Surrogate-model predictions

surrogate r2SCAN gives the +5 state of Nb interstitial in Al2O3 (θ-phase) a migration barrier of 2.16 eV.
ML-r2SCAN gives As atom at an interstitial site in charge state -1 in LiTaO3 (rhombohedral) a migration barrier of 0.72 eV.
surrogate HSE06 gives Ti interstitial carrying total charge +3 in SiC (F-43m) (3C) a migration barrier of 2.76 eV.
ML-predicted r2SCAN gives interstitial Si with charge +1 in GaAs (F-43m) (zinc-blende) a migration barrier of 0.87 eV.
ML-predicted HSE06 gives Mo_Ga + V_Ga complex in the 0 charge state in Ga2O3 (β-phase) a migration enthalpy of 2.92 eV.
ML-r2SCAN gives C(i), q = 0 in wurtzite AlN a migration enthalpy of 1.72 eV.
estimated HSE06 predicts that O(i)^-2 in SiGe (F-43m) (ordered zinc-blende) has a migration barrier of 1.85 eV.
ML-estimated r2SCAN gives Mn in interstitial configuration in the +2 charge state in HfO2 (polar orthorhombic) a hopping barrier for long-range diffusion of 2.74 eV.
surrogate r2SCAN gives migration of interstitial manganese in HfSiO4 (I41/amd) (zircon-type, charge +2) an activation energy for migration of 0.41 eV.
ML-predicted r2SCAN predicts that vacancy-assisted C on Sn sites (with V_Sn), q = -4 in SnO2 (P42/mnm) (rutile) has an activation energy for migration of 2.5 eV.
surrogate r2SCAN gives interstitially diffusing Cl with charge +1 in Y2O3 (Ia-3) (bixbyite) a diffusion barrier of 1.63 eV.
ML-estimated r2SCAN predicts that substitutional Al on the In sublattice diffusing with a In vacancy, q = -3 in InP (F-43m) (zinc-blende) has a diffusion barrier of 2.24 eV.
estimated HSE06 gives fluorine hopping via vacancies in GaP (F-43m) (zinc-blende, on P's site, paired with a vacancy of P, charge +1) a diffusion barrier of 2.7 eV.
estimated r2SCAN gives Cu atom at an interstitial site in the -1 charge state in SiO2 (P3221) (α-quartz) a migration energy of 0.24 eV.
estimated HSE06 gives interstitially diffusing Pd in the 0 charge state in wurtzite BeO a migration enthalpy of 0.72 eV.
ML-predicted r2SCAN predicts that the interstitial Fe atom, q = 0 in C (Fd-3m) (diamond-cubic) has a kinetic barrier to long-range diffusion of 1.97 eV.
ML-HSE06 predicts that Pt_int, q = 0 in ZnS (F-43m) (zinc-blende) has a rate-limiting migration barrier of 0.81 eV.
estimated r2SCAN predicts that vacancy-assisted Se on O sites (with V_O) [0] in rutile GeO2 has a migration energy of 3.76 eV.
estimated r2SCAN gives interstitial Pd diffusion in Si3N4 (P63/m) (β-phase, charge +1) a long-range migration barrier of 0.22 eV.
estimated HSE06 predicts that vacancy-assisted Cl on F sites (with V_F) with charge -1 in fluorite CaF2 has a migration barrier of 2.86 eV.
ML-estimated r2SCAN gives N migration by the interstitial mechanism in Co (P63/mmc) (hcp) a migration enthalpy of 1.09 eV.
estimated r2SCAN gives vanadium diffusing interstitially in yttrium oxyfluoride (R3̄m, #166) (rhombohedral, q = +5) a migration barrier of 2.28 eV.
ML-predicted r2SCAN gives Co(i), q = +1 in ZrO2 (P42/nmc) (tetragonal) a migration enthalpy of 2.04 eV.
ML-estimated r2SCAN predicts that migration of interstitial Ca in ZrSiO4 (I41/amd) (zircon-type, charge +2) has a diffusion barrier of 0.25 eV.
ML-predicted r2SCAN predicts that Zn-site Ti with an adjacent Zn vacancy, q = -1 in ZnSe (F-43m) (zinc-blende) has a migration barrier of 1.58 eV.
ML-r2SCAN gives the Zr interstitial in the +1 charge state in ZnTe (F-43m) (zinc-blende) an energy barrier for diffusion (excluding formation) of 1.61 eV.
estimated r²SCAN predicts that vanadium migration by the vacancy mechanism in TiN (Fm-3m) (rock-salt, on N's site, paired with a vacancy of N) has a migration barrier of 3.74 eV.
ML-r2SCAN gives Mn_i^+1 in BAs (zinc-blende) a long-range migration barrier of 1.97 eV.
ML-r2SCAN gives the Zr_Si-V_Si pair in the +2 charge state in silicon a diffusion barrier of 2.14 eV.
ML-r2SCAN gives Sn hopping via vacancies in NiSi (Pnma) (orthorhombic, on Si's site, paired with a vacancy of Si) a long-range migration barrier of 1.86 eV.
ML-estimated HSE06 gives the Br interstitial with charge -1 in bulk 2H-WSe2 an energy barrier for diffusion (excluding formation) of 1.24 eV.
surrogate r2SCAN predicts that As(i)(+3) in SrTiO3 (I4/mcm) (tetragonal) has a long-range migration barrier of 1.07 eV.